Q: What does ML-DFT (r2SCAN) give for VPd20Al2B6(2 1 1) (space group Fm-3m)?
A: The r2SCAN Ead(OH) is -1.19 eV.

Task: estimate the ML-RPBE result for the (001) surface of YBeV8Zn12 (space group P2/m).
Answer: RPBE ΔE_ads(*N) -0.52 eV